Rough figures, taken from calculations and perturbed at random

c-BN, C on the B sublattice directly beside the S-on-N substitution | approximate HSE06 (remark: C_B–S_N can rearrange into a lower defect) | ε(+2/+1) above the valence band maximum 3.96 eV
α-Al2O3, Li in interstitial configuration carrying total charge +1 | approximate HSE06 | migration barrier (within the (0 0 1) plane) 2.02 eV
monoclinic HfO2 [P21/c], calcium atom occupying a hafnium site next to tantalum on the hafnium site | approximate HSE06 | fixed-charge binding energy (q = -1) 0.58 eV
AlN, Na in interstitial configuration, q = +1, wurtzite | approximate r2SCAN (remark: r2SCAN's barrier changed by +0.40 eV from the smaller supercell to the larger, so it may not be converged in the cell's size) | migration barrier (within the (0 0 1) plane) 1.34 eV